A fitted model's guesses for materials that may not exist (not first-principles results).

When CaBeTh2N4 (space group Cmcm) is calculated with ML-DFT-r2SCAN, the hole effective mass m_h* is 1.37 mₑ. We ran ML-DFT-r2SCAN on Ag2Ta4O11 (space group P21/c) and found that its hole effective mass m_h* is 5.9 mₑ. We ran ML-DFT-r2SCAN on Tl3AsO4 (space group P63) and found that its hole effective mass m_h* is 1.84 mₑ. We ran ML-DFT-r2SCAN on NaSrMoN₃ (space group C2/c) and found that its hole effective mass m_h* is 1.41 mₑ. When K₅CeGd₂TiO₁₁ (space group Pc) is calculated with ML-DFT-r2SCAN, the hole effective mass m_h* is 4.0 mₑ. We ran ML-r2SCAN+U on Rh4WS3O16 (space group P2/c) and found that its hole effective mass m_h* is 4.8 mₑ. We ran ML-HSE06 with spin-orbit coupling where it matters, averaged at 300 K, over all directions on MgHgAl2GeTe3 (space group Pc) and found that its HSE06 mean hole effective mass m_h* is 0.50 mₑ. We ran ML-r2SCAN+U on FrFePaO5 (space group C2/c) and found that its hole effective mass m_h* is 2.33 mₑ. We ran ML-r2SCAN+rVV10 on HoO(AsO3) (space group Aem2) and found that its hole effective mass m_h* is 3.04 mₑ. When Ta₄Cu₆Hg₃O₂₂ (space group P4̄b2) is calculated with ML-r2SCAN+rVV10, the hole effective mass m_h* is 3.2 mₑ. When In5Ga3Te21S7 (space group I-4) is calculated with ML-r2SCAN+rVV10, the hole effective mass m_h* is 1.75 mₑ. When CeTeO₄ (space group R3̄m) is calculated with ML-r2SCAN+U, the hole effective mass m_h* is 1.63 mₑ.